Estimated by a model fitted to DFT

- Cmc21 MoP2(010) on P6/mmm YB2(10-10): ML-estimated r²SCAN+rVV10 work of separation W_sep 2.73 J m⁻²
- Fm-3m PaAs(100) on P6/mmm YB2(11-20): ML-estimated r²SCAN+rVV10 work of separation W_sep 1.8 J m⁻²
- TaN (10-10) (P-6m2) on a monoclinic HgCdO₂ (010) substrate: ML-estimated r²SCAN+rVV10 (remark: this method failed a lab check: work of separation) work of separation W_sep 1.08 J m⁻²
- P63/m Si3N4(10-10) on P63/mmc SrAgP(0001): ML-estimated r²SCAN+rVV10 work of separation W_sep 1.85 J m⁻²
- cubic Lu₂Ti₂O₇ (110) on a cubic Tl₂PtCl₆ (110) substrate: ML-estimated r²SCAN+rVV10 work of separation W_sep 0.54 J m⁻²
- Ta (110)–NbN (001) interface: ML-estimated r²SCAN+rVV10 (remark: this method has passed no lab check, and failed one on pairs that react) work of separation W_sep 3.29 J m⁻²
- tetragonal IrO₂ (110) on a tetragonal AgYTe₂ (100) substrate: ML-estimated r²SCAN+rVV10 (remark: this method failed a lab check: work of separation) work of separation W_sep 2.05 J m⁻²
- Fm-3m LaMg3(111) on R-3m NaLuS2(0001): ML-estimated r²SCAN+rVV10 (remark: this method failed a lab check: work of separation) work of separation W_sep 0.96 J m⁻²